Machine-learning estimates, not calculations

formula; functional; remark; work of separation [J/m²]
cubic Fe3O4(100)/orthorhombic LaRh(010); ML-r2SCAN+rVV10; -; 2.17
P63/mmc Ti(10-11) on Cm InGa3N4(010) [wurtzite (11-20)]; ML-r2SCAN+rVV10; this method failed a lab check: work of separation; 3.99
hexagonal NbSe2(0001)/orthorhombic ZrPtGe(001); ML-r2SCAN+rVV10; -; 1.32
cubic Nb3Al2C(100)/cubic LaPb3(110); ML-r2SCAN+rVV10; -; 2.22
hexagonal MnAs(10-10)/hexagonal YB2(10-11); ML-r2SCAN+rVV10; -; 1.96
P63mc MoN(10-10) on Pm-3m SrTiO3(100); ML-r2SCAN+rVV10; this method failed a lab check: work of separation; 2.32
cubic LuPd(100)/cubic LaRu2(100); ML-r2SCAN+rVV10; -; 3.32
rock-salt KF(100)/orthorhombic Ca3VN3(100); ML-r2SCAN+rVV10; -; 0.64
R-3m RbLaO2(0001) on Pnma GeS(100); ML-r2SCAN+rVV10; -; 0.21
hexagonal Cr2AlC(0001)/α-SeO2(100); ML-r2SCAN+rVV10; this method failed a lab check: work of separation; 2.92
P63/mmc InGaO3(0001) on P42/mnm MgF2(101); ML-r2SCAN+rVV10; -; 0.92
rutile RuO2(100)/perovskite GdScO3(100); ML-r2SCAN+rVV10; this method failed a lab check: work of separation; 2.35